{"compound": "amorphous Ga41Ag38Zn21 oxide", "method": "ML-r2SCAN+rVV10", "remark": "a learned potential made the glass", "density [g/cm³]": 6.1}
{"compound": "amorphous Sb20Ga35Te45", "method": "ML-r2SCAN+rVV10", "remark": "a learned potential made the glass", "energy of formation [eV per atom]": -0.2}
{"compound": "NbV2Co6Si3O18", "space_group": "P-1, #2", "method": "ML-r2SCAN+U+rVV10", "estimated E_g [eV]": 1.3}
{"compound": "Na4Mg3Cu2Sn3S12", "space_group": "P-1, #2", "system": "V_Sn", "method": "ML-r2SCAN with HSE06 band edges", "remark": "further charges may be stable", "(+/0) level relative to the valence band maximum [eV]": 0.7}
{"compound": "TaN(110)/ML WSe2", "method": "ML-r2SCAN+rVV10 with HSE06 band edges", "remark": "this method failed a lab check", "Schottky barrier height for electrons [eV]": 0.5}
{"compound": "La2Pt8Si", "space_group": "Amm2, #38", "method": "ML-r²SCAN", "bulk elastic modulus [GPa]": 173}
{"compound": "CuBe4(103) surface", "space_group": "I-4, #82", "method": "ML-r²SCAN", "E_ads of CO (r2SCAN) [eV]": -1.8}
{"compound": "I-42d ZnSnSb2(101) on P63/mmc MoTe2(0001)", "method": "ML-r2SCAN+rVV10", "remark": "this method failed a lab check", "ideal work of separation [J m⁻²]": 0.2}
{"compound": "ZrNi4In8", "space_group": "I4/mmm, #139", "method": "ML-r²SCAN", "estimated E_g [eV]": 0.0}
{"compound": "amorphous P37Si27Hf23W13 oxynitride with 29% N", "method": "ML-r²SCAN", "remark": "a learned potential made the glass", "static dielectric constant ε_0": 9}
{"compound": "amorphous As10Ga10Ge6S40Se34", "method": "an ML model of a learned potential", "density [g/cm³]": 3.4}
{"compound": "Sc2S3 (discandium trisulfide)", "space_group": "P-1, #2", "system": "Ba_Sc, growth conditions most conducive to defect formation", "method": "ML-r2SCAN with HSE06 band edges", "remark": "further charges may be stable", "defect formation energy E^f for a mid-gap Fermi level [eV]": 2.1}
{"compound": "DyMg2Al2BO8", "space_group": "P21", "method": "ML-r2SCAN+rVV10", "remark": "4f levels left out", "estimated E_g [eV]": 5.3}
{"compound": "SnTaF6", "space_group": "P-1, #2", "method": "ML-r2SCAN+rVV10", "enthalpy of formation [eV per atom]": -3.0}
{"compound": "NbSi2(11−21)/Rh(111) interface", "method": "ML-r2SCAN+rVV10", "remark": "this method failed a lab check", "ideal work of separation [J m⁻²]": 5.0}
{"compound": "amorphous PO2.212N0.192", "method": "ML-r2SCAN+rVV10", "remark": "a learned potential made the glass", "energy of formation [eV per atom]": -2.2}
{"compound": "AlInP2(100) [zincblende (110)] with a FePt(100) overlayer", "method": "ML-r2SCAN+rVV10 with HSE06 band edges", "remark": "this method failed a lab check", "Schottky barrier height for electrons [eV]": 1.1}
{"compound": "LiBiSe2", "space_group": "R-3, #148", "system": "T/K = 300", "method": "ML-r²SCAN", "lattice contribution to thermal conductivity in the isotopically pure limit [W/m-K]": 0.9}
{"compound": "AlSb/In0.125Al0.875As0.4375Sb0.5625 heterostructure, pseudomorphic on GaSb(001)", "method": "ML-HSE06+SOC", "remark": "this method failed a lab check", "valence-band offset (AlSb minus In0.125Al0.875As0.4375Sb0.5625) [eV]": 0.1}
{"compound": "DyHf4N6", "space_group": "C2/m", "system": "neutral N vacancy, N-rich", "method": "ML-r²SCAN", "formation enthalpy [eV]": 4.2}
{"compound": "Mn5Rh4Ni", "space_group": "R-3m, #166", "method": "ML-r²SCAN", "bulk elastic modulus [GPa]": 177}
{"compound": "ordered Li0.5Na0.5Rh", "space_group": "Fm-3m, #225", "method": "ML-PBEsol+SOC", "intrinsic resistivity at 300 K [uOhm cm]": 19}
{"compound": "ordered BaZn2Sn1.5Ge0.5", "space_group": "P-4m2, #115", "method": "ML-r²SCAN", "ω_p [eV]": 4.5}
{"compound": "Sc2Ga4O9", "space_group": "P6_3/mcm, #193", "system": "V_Sc, growth conditions most conducive to defect formation", "method": "ML-r2SCAN with HSE06 band edges", "remark": "further charges may be stable", "defect formation energy E^f for a mid-gap Fermi level [eV]": 3.5}